Learned estimates of DFT results for materials that may not exist (not first-principles results).

According to ML-r2SCAN, CaAl2SiO6 (#14) has an energy separation between the two highest valence bands of 0.00 eV. According to ML-r2SCAN, SrMo4O13 (#15) has an energy separation between the two highest valence bands of 0.00 eV. According to ML-r2SCAN, Al2TeO6 (Pnnm) has an energy separation between the two highest valence bands of 0.03 eV. According to ML-r2SCAN, Sr2Zr7O16 (#1) has an energy separation between the two highest valence bands of 0.03 eV.